Machine-learning estimates, not calculations

[surrogate HSE06 hybrid DFT] diamond (C), defect pair of a substitutional Al atom and the Mn interstitial: association energy for Al_C′ + Mn_i^• ⇌ (Al_C-Mn_i)^× (> 0 is attractive) = 2 eV
[ML-estimated HSE06 hybrid DFT] Ga1 In1 O4 Zn1 in P2/m, defect pair of Y incorporated on the Ga sublattice and the N interstitial, ordered mixed crystal: association energy for Y_Ga^× + N_i′ ⇌ (Y_Ga-N_i)′ (> 0 is attractive) = 0.41 eV
[surrogate HSE06 hybrid DFT] bixbyite In2O3 in Ia-3, S on O's site next to interstitial K: association energy for EF = Ev + Eg/2 (> 0 is attractive) = -0.42 eV
[surrogate HSE06 hybrid DFT] molybdenite (MoS2) in P63/mmc, defect pair of a Mo-site vacancy and the Cl interstitial: association energy for V_Mo′′ + Cl_i^× ⇌ (V_Mo-Cl_i)′′ (> 0 is attractive) = 2.32 eV
[estimated HSE06 hybrid DFT] m-HfO2, defect pair of P incorporated on the Hf sublattice and a native O interstitial: association energy for Fermi level at the host's own trapped hole's level (> 0 is attractive) = 0.31 eV
[ML-estimated HSE06 hybrid DFT] tetragonal rutile SnO2, defect pair of Sc incorporated on the Sn sublattice and Si incorporated on the Sn sublattice: association energy for Sc_Sn^• + Si_Sn^• ⇌ (Sc_Sn-Si_Sn)^•• (> 0 is attractive) = 0.6 eV
[ML-predicted HSE06 hybrid DFT] low quartz (SiO2), defect pair of Be incorporated on the Si sublattice and the N interstitial: association energy for Be_Si′ + N_i^• ⇌ (Be_Si-N_i)^× (> 0 is attractive) = 3.92 eV
[surrogate HSE06 hybrid DFT] 4H-SiC, defect pair of As incorporated on the Si sublattice and Mg incorporated on the Si sublattice: association energy for As_Si^• + Mg_Si′′ ⇌ (As_Si-Mg_Si)′ (> 0 is attractive) = 0.9 eV
[ML-estimated HSE06 hybrid DFT] ordered Hf0.5Zr0.5O2 in Pc, defect pair of P incorporated on the O sublattice and Sr incorporated on the Hf sublattice, ordered mixed crystal: association energy for P_O^••• + Sr_Hf′′ ⇌ (P_O-Sr_Hf)^• (> 0 is attractive) = 1.62 eV
[ML-predicted HSE06 hybrid DFT] In1 P1, defect pair of Mo incorporated on the In sublattice and Sn incorporated on the In sublattice: association energy for Mo_In^•• + Sn_In^• ⇌ (Mo_In-Sn_In)^••• (> 0 is attractive) = -0.54 eV
[ML-HSE06 hybrid DFT] Si, defect pair of a substitutional S atom and the F interstitial: association energy for neutral defects (> 0 is attractive) = 1.86 eV
[ML-HSE06 hybrid DFT] Ga1 N1, defect pair of Al incorporated on the Ga sublattice and Y incorporated on the Ga sublattice: association energy for Al_Ga^× + Y_Ga^× ⇌ (Al_Ga-Y_Ga)^× (> 0 is attractive) = 0.03 eV